Surrogate-model predictions

{"formula": "quartz (silica)", "sg": "#154", "case": "silicon-site aluminum paired with silicon-site copper (Al_Si–Cu_Si)", "xc": "ML-estimated HSE06", "remark": "shallow levels aren't counted", "(3-/4-) transition level below the conduction band [eV]": 1.94}
{"formula": "aluminum nitride", "case": "aluminum-site hafnium paired with aluminum-site indium (Hf_Al–In_Al)", "xc": "ML-predicted HSE06", "remark": "shallow levels aren't counted", "(0/1-) acceptor level above the valence band [eV]": 5.14}
{"formula": "zinc oxide", "case": "zinc-site niobium paired with the vanadium interstitial", "xc": "ML-predicted HSE06", "remark": "shallow levels aren't counted", "(6+/5+) transition level below the conduction band [eV]": 2.06}
{"formula": "HfO2", "sg": "Pca21", "case": "interstitial Li next to interstitial O", "xc": "ML-HSE06", "remark": "shallow levels aren't counted", "(1+/1-) transition level above the valence band [eV]": 2.06}